Machine-learning estimates (not first-principles results).

compound & space group & system & method & remark & IP [eV] \\
\hline
trigonal Mn2GeO6 & P-31m, #162 & (0001) facet, from the bulk band edges & ML-HSE06 & - & 9.61 \\
triclinic Zr12Sn2TcSiO32 & P1, #1 & (110) facet, from the bulk band edges & ML-HSE06 & - & 6.34 \\
rhombohedral Mg3MoO6 & R-3, #148 & (01-12) facet, from the bulk band edges & ML-r²SCAN & - & 6.41 \\
triclinic C20H26O16Zn2 & P-1, #2 & (001) facet, from the bulk band edges & ML-r2SCAN+rVV10 & - & 5.97 \\
monoclinic Hg3Cd7F20 & C2/m, #12 & (010) facet, from the bulk band edges & ML-r2SCAN+rVV10 & - & 8.10 \\
orthorhombic Zn3Ga2Te4 & Pmm2, #25 & (001) facet, from the bulk band edges & ML-r2SCAN+rVV10 & - & 4.59 \\
orthorhombic Y3Si16BiBr4 & Pnma, #62 & (103) facet, from the bulk band edges & ML-r²SCAN & - & 4.69 \\
orthorhombic MnNbSbO6 & Pbcn, #60 & (010) facet, from the bulk band edges & ML-r2SCAN+U & - & 5.92 \\
orthorhombic CsLiTiF6 & Pbcn, #60 & (221) facet, from the bulk band edges & ML-HSE06 & - & 10.39 \\
tetragonal Ga2GeS & I-42d, #122 & (101) facet, from the bulk band edges & ML-r2SCAN+rVV10 & - & 5.02 \\
cubic NdAlO3 & Pm-3m, #221 & (210) facet, from the bulk band edges & ML-HSE06 & 4f levels left out & 6.32 \\
monoclinic Sn(SeCN)F & Pm, #6 & (011) facet, from the bulk band edges & ML-HSE06 & - & 5.73 \\
triclinic Y3(BO3)S3 & P-1, #2 & (011) facet, from the bulk band edges & ML-HSE06 & - & 6.29 \\
triclinic Mg8Cd7SnO16 & P-1, #2 & (120) facet, from the bulk band edges & ML-r²SCAN & - & 3.49 \\
orthorhombic Rb2Mo3O10 & Pnma, #62 & (013) facet, from the bulk band edges & ML-HSE06 & - & 8.12 \\
Tl3RhF7 & P1 & (11-1) surface, from the bulk band edges & ML-r2SCAN+rVV10 & - & 5.95 \\